# Learned estimates of DFT results for real and hypothetical materials (not first-principles results)

## Ca2Sc4As3O2(1 1 4) surface (I4/mmm)
ML-r2SCAN+rVV10 results
surface energy: 1.1 J/m2

## Ba3In2O5F2(0 0 1) surface (I4/mmm)
ML-r²SCAN results
surface energy: 0.4 J/m2

## ThO2 (Pbcn), (010) surface
ML-r²SCAN results
surface energy: 1.3 J/m2

## Ni3Pt4Si(1 1 6) surface (I4/mmm)
ML-r²SCAN results
surface energy: 1.8 J/m2

## Ag2Nb4O11(11-20) surface (R-3c)
ML-r²SCAN results
surface energy: 1.0 J/m2

## B8BiAs7(1 1 0) surface (F-43m)
ML-r²SCAN results
surface energy: 1.2 J/m2

## Fe14Ni(2 1 1) surface (P42/mnm)
ML-r²SCAN results
surface energy: 2.5 J/m2

## CsRb3Nb2S2Cl10(1 1 0) surface (I4mm)
ML-r2SCAN+rVV10 results
surface energy: 0.2 J/m2

## HfGeF8 (P6222), (10-10) surface
ML-r2SCAN+rVV10 results
surface energy: 0.5 J/m2

## MgInAsTe(01-18) surface (R3m)
ML-r2SCAN+rVV10 results
surface energy: 0.6 J/m2

## LiSr3SiSe4Br3(01-13) surface (P3m1)
ML-r²SCAN results
surface energy: 0.3 J/m2

## Pt4H7 (P-43m), (111) surface
ML-r²SCAN results
surface energy: 0.4 J/m2

## Ca9Mn3SnPd4Pt9(0001) surface (P321)
ML-r²SCAN results
surface energy: 1.1 J/m2

## GdAlF6(11-20) surface (R-3)
ML-r²SCAN results
surface energy: 0.7 J/m2

## AgGeSbSe3(1 1 1) surface (P21/c)
ML-r2SCAN+rVV10 results
surface energy: 0.4 J/m2

## Li11NaSb6O24(0 1 0) surface (P1)
ML-r²SCAN results
surface energy: 0.7 J/m2

## Y3Au5Al6(0 0 1) surface (Pmmn)
ML-r²SCAN results
surface energy: 1.4 J/m2

## Mo2AuSi(1 1 0) surface (P42/mmc)
ML-r²SCAN results
surface energy: 1.8 J/m2

## Ti2Ta2S7(1 1 1) surface (Fd-3m)
ML-r²SCAN results
surface energy: 0.4 J/m2

## ZnIn2Se3(10-12) surface (P3m1)
ML-r²SCAN results
surface energy: 0.4 J/m2

## LaMnGaO5 (Pbam), (111) surface
ML-r2SCAN+U results
surface energy: 1.3 J/m2

## CaIrZnIn(1 1 3) surface (Cmc21)
ML-r²SCAN results
surface energy: 1.0 J/m2

## Rb2TiNbO6(3 1 1) surface (Fm-3m)
ML-r²SCAN results
surface energy: 0.5 J/m2

## NaW2(PO4)3(1 3 -1) surface (C2/c)
ML-r2SCAN+rVV10 results
surface energy: 1.1 J/m2